Task: estimate the ML-r2SCAN result for amorphous Ge oxynitride with 40% N (remark: a learned potential made the glass).
Answer: predicted band gap including tail states 2.47 eV